ML estimates (not first-principles results)

| Compound | Space group | Case | Method | Remark | Result |
|---|---|---|---|---|---|
| C49 ZrSi2 (021) on a β-BeO2H2 (101) substrate | - | - | ML-r2SCAN+rVV10 with HSE06 band edges | this method failed a lab check | electron barrier 2.5 eV |
| ordered Ga0.5Al0.5P | P-4m2, no. 115 | Mg_Ga | ML-r2SCAN with HSE06 band edges | further charges may be stable | transition level above valence band (0/-1) 0.1 eV |
| ML HfS2 supported on Td-WTe2 | - | - | ML-r2SCAN+rVV10 with HSE06 band edges | this method failed a lab check | electron barrier 0.2 eV |
| C12H32Cl2CuO10 | P-1 | - | ML-r2SCAN+rVV10 | - | electron effective mass 29 electron masses |
| SrSn0.25Ti0.75O3/NaSbO3 on NdGaO3(001) | - | - | an ML model of a dielectric-dependent hybrid + spin-orbit coupling | this method failed a lab check | electron barrier from the first layer into the second -1.2 eV |
| magnesium aluminum oxide MgAl2O4 | P4_122, no. 91 | (110) surface, from the bulk band edges | ML-hybrid DFT (HSE06) | - | ionization energy 7.6 eV |
| indium titanium nitride InTiN2 | P4/nmm, no. 129 | - | ML-DFT (PBEsol) | - | bulk modulus 153 GPa |
| Nb2Ni8Te7Se20 | P-3m1, no. 164 | - | ML-r2SCAN+rVV10, quasi-harmonic to first order | - | mean linear thermal expansion at 300 K by r2SCAN 12 10⁻⁶/K |
| NaCuTiS3 | Pnma | Mn on Cu's site, in the growth that favours it most | ML-r2SCAN with HSE06 band edges | further charges may be stable | formation energy with Fermi level in mid gap 0.3 eV |
| Ni(VO)2(PO4)2 | P21/c | - | ML-r2SCAN+U | without LO-TO splitting | highest zone-center phonon 1166 cm⁻¹ |
| iridium silicide Ir5Si2 | C2/c, no. 15 | (100) surface | ML-DFT (r2SCAN) | - | work function 5.0 eV |
| Ir(111) on LaOBr(001) (matlockite structure) | - | - | ML-r2SCAN+rVV10 with HSE06 band edges | - | electron barrier 2.1 eV |